Calculated results with some random noise added

monoclinic HfO2, oxygen vacancy beside strontium in place of one hafnium atom by approximate HSE06 => binding energy (positive if they attract) (Sr_Hf(-2) + v_O(0) → Sr_Hf–v_O(-2)) 0.53 eV
4H-SiC, interstitial N next to interstitial O by approximate HSE06 (remark: N_i–O_i can rearrange into a lower defect; the host may rearrange around N_i–O_i(+1)) => thermodynamic +1/-1 level above the valence band 1.47 eV